Learned estimates of DFT results for materials that may not exist (not calculations):

The (S_Pa + Pa_S) defect complex in monoclinic lithium protactinium sulfide (Li2PaS3) (C2/m, #12) (charge: 0) was studied in ML-r²SCAN+rVV10, where its close anti-site pair energy equals 5.49 eV. The (Rh_La + La_Rh) defect complex in rhombohedral barium lanthanum rhodium oxide (Ba3LaRhO6) (R-3c, #167) (charge: 0) was studied in ML-DFT (r2SCAN), where its close anti-site pair energy equals 2.62 eV.